Within ML-r2SCAN+rVV10, tantalum aluminum magnesium oxide glass (Al/(Ta+Al+Mg) = 0.32, Mg/(Ta+Al+Mg) = 0.04) (remark: a learned potential made the glass) is found to have a modulus of elasticity of 100 GPa.
amorphous Si59P41 oxynitride with 37% N was studied in ML-r2SCAN+rVV10 (remark: a learned potential made the glass), where its modulus of elasticity equals 113 GPa.
Within ML-r2SCAN+rVV10, Hf-Ti-Ge-O glass (cation ratio Hf:Ti:Ge = 80:13:7) (remark: a learned potential made the glass) is found to have a modulus of elasticity of 141 GPa.
silicon bismuth oxide glass (Bi/(Si+Bi) = 0.22) was studied in ML-r2SCAN+rVV10 (remark: a learned potential made the glass), where its modulus of elasticity equals 56 GPa.
Within ML-r2SCAN+rVV10, Ga–Sn–Ge–Se glass (21 at.% Ga, 17 at.% Sn, 19 at.% Ge and 43 at.% Se) (remark: a learned potential made the glass) is found to have a modulus of elasticity of 39.6 GPa.
Within ML-r2SCAN+rVV10, amorphous Nb48Ge35Ti17 oxide (remark: a learned potential made the glass) is found to have a modulus of elasticity of 65 GPa.
Na–S glass (17 at.% Na and 83 at.% S) was studied in ML-r2SCAN+rVV10 (remark: a learned potential made the glass), where its modulus of elasticity equals 13.6 GPa.
Within ML-r2SCAN+rVV10, amorphous Y56Co44 oxide (remark: a learned potential made the glass) is found to have a modulus of elasticity of 106 GPa.
Ga–Ge–S glass (22 at.% Ga, 29 at.% Ge and 49 at.% S) was studied in ML-r2SCAN+rVV10 (remark: a learned potential made the glass), where its modulus of elasticity equals 44.1 GPa.
Within ML-r2SCAN+rVV10, aluminum tantalum titanium oxide glass (Ta/(Al+Ta+Ti) = 0.24, Ti/(Al+Ta+Ti) = 0.1) (remark: a learned potential made the glass) is found to have a modulus of elasticity of 136 GPa.
Within ML-r2SCAN+rVV10, amorphous Al54B38Si8 oxynitride with 48% N (remark: a learned potential made the glass) is found to have a modulus of elasticity of 156 GPa.
Fe–Si–B glass (58 at.% Fe, 27 at.% Si and 15 at.% B) was studied in ML-r²SCAN (remark: a learned potential made the glass; the modulus is about 15% above a fully relaxed glass's), where its modulus of elasticity equals 181 GPa.
Co–Fe–P glass (60 at.% Co, 21 at.% Fe and 19 at.% P) was studied in ML-r²SCAN (remark: a learned potential made the glass; the modulus is about 15% above a fully relaxed glass's), where its modulus of elasticity equals 161 GPa.
amorphous Bi43Ta37Zr20 oxide was studied in ML-r2SCAN+rVV10 (remark: a learned potential made the glass), where its modulus of elasticity equals 76 GPa.
zinc germanium tin indium oxide glass (Ge/(Zn+Ge+Sn+In) = 0.23, Sn/(Zn+Ge+Sn+In) = 0.14, In/(Zn+Ge+Sn+In) = 0.03) was studied in ML-r2SCAN+rVV10 (remark: a learned potential made the glass), where its modulus of elasticity equals 94 GPa.
Within ML-r2SCAN+rVV10, amorphous Ni63Ti27Ge10 oxide (remark: a learned potential made the glass) is found to have a modulus of elasticity of 108 GPa.
Within ML-r2SCAN+rVV10, hafnium calcium oxide glass (Ca/(Hf+Ca) = 0.23) (remark: a learned potential made the glass) is found to have a modulus of elasticity of 127 GPa.
zirconium barium titanium oxide glass (Ba/(Zr+Ba+Ti) = 0.2, Ti/(Zr+Ba+Ti) = 0.08) was studied in ML-r2SCAN+rVV10 (remark: a learned potential made the glass), where its modulus of elasticity equals 102 GPa.
Within ML-r2SCAN+rVV10, aluminum niobium hafnium oxide glass (Nb/(Al+Nb+Hf) = 0.32, Hf/(Al+Nb+Hf) = 0.19) (remark: a learned potential made the glass) is found to have a modulus of elasticity of 125 GPa.
silicon yttrium boron oxide glass (Y/(Si+Y+B) = 0.34, B/(Si+Y+B) = 0.13) was studied in ML-r2SCAN+rVV10 (remark: a learned potential made the glass), where its modulus of elasticity equals 78 GPa.
zirconium hafnium scandium oxide glass (Hf/(Zr+Hf+Sc) = 0.35, Sc/(Zr+Hf+Sc) = 0.2) was studied in ML-r2SCAN+rVV10 (remark: a learned potential made the glass), where its modulus of elasticity equals 142 GPa.
Within ML-r2SCAN+rVV10, amorphous Zr82Nb18 oxide (remark: a learned potential made the glass) is found to have a modulus of elasticity of 130 GPa.
Zn–Ni–N glass (61 at.% Zn, 6 at.% Ni and 33 at.% N) was studied in ML-r²SCAN (remark: a learned potential made the glass; the modulus is about 15% above a fully relaxed glass's), where its modulus of elasticity equals 80 GPa.
Within ML-r2SCAN+rVV10, zirconium germanium bismuth oxide glass (Ge/(Zr+Ge+Bi) = 0.23, Bi/(Zr+Ge+Bi) = 0.22) (remark: a learned potential made the glass) is found to have a modulus of elasticity of 94 GPa.
zinc tin gallium oxide glass (Sn/(Zn+Sn+Ga) = 0.35, Ga/(Zn+Sn+Ga) = 0.06) was studied in ML-r2SCAN+rVV10 (remark: a learned potential made the glass), where its modulus of elasticity equals 111 GPa.
Within ML-r2SCAN+rVV10, Sn–Si–Se glass (25 at.% Sn, 29 at.% Si and 46 at.% Se) (remark: a learned potential made the glass) is found to have a modulus of elasticity of 27.9 GPa.
Within ML-r2SCAN+rVV10, silicon lanthanum aluminum hafnium oxide glass (La/(Si+La+Al+Hf) = 0.19, Al/(Si+La+Al+Hf) = 0.19, Hf/(Si+La+Al+Hf) = 0.04) (remark: a learned potential made the glass) is found to have a modulus of elasticity of 77 GPa.
amorphous Ga47Sn22Zn19In12 oxide was studied in ML-r2SCAN+rVV10 (remark: a learned potential made the glass), where its modulus of elasticity equals 116 GPa.
silicon magnesium lanthanum oxide glass (Mg/(Si+Mg+La) = 0.32, La/(Si+Mg+La) = 0.22) was studied in ML-r2SCAN+rVV10 (remark: a learned potential made the glass), where its modulus of elasticity equals 88 GPa.
Sn-Ga-In-O glass (cation ratio Sn:Ga:In = 51:29:20) was studied in ML-r2SCAN+rVV10 (remark: a learned potential made the glass), where its modulus of elasticity equals 125 GPa.
amorphous Sn47Zn29Ge24 oxide was studied in ML-r2SCAN+rVV10 (remark: a learned potential made the glass), where its modulus of elasticity equals 105 GPa.
tungsten zirconium tantalum oxide glass (Zr/(W+Zr+Ta) = 0.43, Ta/(W+Zr+Ta) = 0.07) was studied in ML-r2SCAN+rVV10 (remark: a learned potential made the glass), where its modulus of elasticity equals 61 GPa.